Estimates, from a fitted model

Columns: ML-estimated energy gap [eV]; ML-estimated Debye temperature [K]; ML-estimated mean atomic volume [Å³]
Li$_{0.2}$Zn$_{1.6}$Ge$_{0.4}$Ga$_{0.8}$N$_{3}$: 2.54 540 11.48
Dy$_{2}$Ga$_{2}$GeS$_{8}$: 2.74 300 21.7
ScCuCa$_{0.0294}$Cd$_{0.0006}$Se$_{2}$: 1.33 260 20.8
CsLaTe$_{3}$O$_{8}$: 3.52 230 18.30
KCaNiF5: 5.43 400 14.52
GdBiAs$_{2}$O$_{8}$: 3.91 350 13.44
KBe$_{4}$B$_{3}$O$_{7.2}$S$_{1.8}$: 5.46 530 12.60
SmB2.4Al0.6O6: 6.53 600 9.93
Sr3Sn4Hg3TeS12: 2.26 200 26.3
BaRb2SiTe4: 2.17 130 39.2
BaEr$_{2}$Se$_{1.6}$S$_{2.4}$: 2.65 250 26.6
KYTe$_{2}$ (space group R$\bar{3}$m): 2.46 200 35.0
Ag$_{2.01}$Sr$_{6}$Sn$_{4.99}$S$_{16}$: 2.02 240 24.5
Fe$_{0.07}$Ni$_{1.93}$P$_{2}$S$_{6}$: 1.59 240 18.72
Tb$_{3}$Cu$_{3}$O$_{10}$ (space group P2$_{1}$): 1.37 410 11.99
MnHg$_{3}$Se$_{0.4}$As$_{1.6}$F$_{4}$: 2.36 180 19.18